* cadmium selenide (CdSe) (P6_3mc), Al interstitial (Al_i): an ML model of the study of a defect (r²SCAN, against HSE06's band edges) (remark: further charges may be stable) defect's formation energy in mid-gap, under the growth that favours it 0.81 eV
* YRh2Ga3 (Cmcm): ML-DFT-r2SCAN energy of formation -0.78 eV/atom
* a-Si–As–Te–Se (7 at.% Si, 29 at.% As, 33 at.% Te and 31 at.% Se): ML-r²SCAN with HSE06's shift (remark: a learned potential made the glass; this method failed a lab check) predicted Tauc gap 1.03 eV
* CrMoF8 (C2/c): ML-r²SCAN+U (remark: without LO-TO splitting) top optical phonon 749 cm-1
* Al0.1875Ga0.8125As0.625P0.375/AlP heterostructure grown on GaAs0.4375P0.5625(001): ML-HSE06+SOC (remark: this method failed a lab check) electron barrier from the first layer into the second -0.65 eV
* Tl4SeSF12 (C2/c): ML-DFT-r2SCAN hole mass 6.0 m_e
* Mg19La9N9 (C2/m): ML-DFT-r2SCAN shear modulus 29.4 GPa
* Ba3La3Zn5Sn (P321): ML-DFT-r2SCAN energy of formation -0.34 eV/atom